Rough figures, taken from calculations and perturbed at random

1. monoclinic HfO2 in P21/c, monoclinic, Ba_Hf–W_Hf complex: approximate HSE06 transition level above valence band (-1/-2) 4.39 eV